Surrogate-model predictions

| compound | method | work of separation W_sep [J/m2] |
|---|---|---|
| cubic CdF₂(111)/β-BaCu₄S₃(010) | ML-estimated r2SCAN+rVV10 | 0.67 |
| Cmcm Pd3S(001) on Fm-3m ScSe(100) | ML-estimated r2SCAN+rVV10 | 2.2 |